# Estimates from a network trained on simulations for materials that may not exist (not simulated directly)

ML-DFT-r2SCAN run on TmBiTe₃ (space group P2₁/m, monoclinic), Tm–Bi antisite pair, charge: 0 finished: site-exchange energy for two neighboring atoms = 0.07 eV
ML-DFT-r2SCAN run on MgCa₂O₃ (space group Cmc2₁, orthorhombic), Ca–Mg antisite pair, charge: 0 finished: site-exchange energy for two neighboring atoms = 0.95 eV
ML-DFT-r2SCAN run on LuGe₂ (space group Cmcm, orthorhombic), Ge–Lu antisite pair, charge: 0 finished: site-exchange energy for two neighboring atoms = 3.12 eV
ML-DFT-r2SCAN run on La₅PdGa₄ (space group P4/mmm, tetragonal), La–Pd antisite pair, charge: 0 finished: site-exchange energy for two neighboring atoms = 1.75 eV
ML-DFT-r2SCAN run on SrMgZnF₆ (space group P-31c, trigonal), Mg–Zn antisite pair, charge: 0 finished: site-exchange energy for two neighboring atoms = -0.14 eV
ML-DFT-r2SCAN run on Y₂CrIr₃ (space group R-3m, rhombohedral), Y–Ir antisite pair, charge: 0 finished: site-exchange energy for two neighboring atoms = 3.25 eV
ML-DFT-r2SCAN run on CaNiGe (space group Pnma, orthorhombic), Ca–Ni antisite pair, charge: 0 finished: site-exchange energy for two neighboring atoms = 2.62 eV
ML-DFT-r2SCAN run on YIn3 (space group Fm-3m), Y and In on each other's sites, charge: 0 finished: site-exchange energy for two neighboring atoms = 1.78 eV
ML-DFT-r2SCAN run on Al₃TiN₄ (space group Pm-3m, cubic), Al–Ti antisite pair, charge: 0 finished: site-exchange energy for two neighboring atoms = -1.08 eV
ML-DFT-r2SCAN run on MgCd₃ (space group P6₃/mmc, hexagonal), Cd–Mg antisite pair, charge: 0 finished: site-exchange energy for two neighboring atoms = 0.23 eV
ML-DFT-r2SCAN run on ScMn₂VGe₂ (space group Pnma, orthorhombic), V–Ge antisite pair, charge: 0 finished: site-exchange energy for two neighboring atoms = 1.99 eV
ML-r2SCAN+rVV10 run on Sr₃SnSe₄ (space group Pmm2, orthorhombic), Sr–Sn antisite pair, charge: 0 finished: site-exchange energy for two neighboring atoms = -0.18 eV
ML-DFT-r2SCAN run on Cu₂In₃Sn (space group P4/nmm, tetragonal), In–Sn antisite pair, charge: 0 finished: site-exchange energy for two neighboring atoms = 0.12 eV
ML-r2SCAN+rVV10 run on BiAs₂S₄ (space group P1, triclinic), Bi–As antisite pair, charge: 0 finished: site-exchange energy for two neighboring atoms = 0.13 eV
ML-DFT-r2SCAN run on Mg₂SnPtN₄ (space group Pnma, orthorhombic), Sn–Mg antisite pair, charge: 0 finished: site-exchange energy for two neighboring atoms = 0.76 eV
ML-DFT-r2SCAN run on NbCrP (space group Pnma, orthorhombic), Cr–Nb antisite pair, charge: 0 finished: site-exchange energy for two neighboring atoms = 1.81 eV
ML-DFT-r2SCAN run on Zr₂Ta₃Pd (space group P6₃/mmc, hexagonal), Pd–Ta antisite pair, charge: 0 finished: site-exchange energy for two neighboring atoms = 0.56 eV
ML-DFT-r2SCAN run on Ta₄V₂InC₄ (space group Cm, monoclinic), In–V antisite pair, charge: 0 finished: site-exchange energy for two neighboring atoms = 3.57 eV
ML-DFT-r2SCAN run on WTeO₆ (space group Amm2, orthorhombic), Te–W antisite pair, charge: 0 finished: site-exchange energy for two neighboring atoms = 0.06 eV
ML-DFT-r2SCAN run on Bi7Ir(PO4)8 (space group Pnma), Bi and Ir on each other's sites, charge: 0 finished: site-exchange energy for two neighboring atoms = 2.03 eV
ML-DFT-r2SCAN run on Pb3Ir3O11 (space group Pn-3), Pb and Ir on each other's sites, charge: 0 finished: site-exchange energy for two neighboring atoms = 2.63 eV
ML-r2SCAN+U run on V₂TaO₆ (space group P4₂/mnm, tetragonal), V–Ta antisite pair, charge: 0 finished: site-exchange energy for two neighboring atoms = 0.26 eV
ML-DFT-r2SCAN run on Y₅HfN₄ (space group C2/m, monoclinic), Hf–Y antisite pair, charge: 0 finished: site-exchange energy for two neighboring atoms = 0.55 eV
ML-DFT-r2SCAN run on Ni3In2Mg2PtO10 (space group C2/m), Mg and Pt on each other's sites, charge: 0 finished: site-exchange energy for two neighboring atoms = 0.73 eV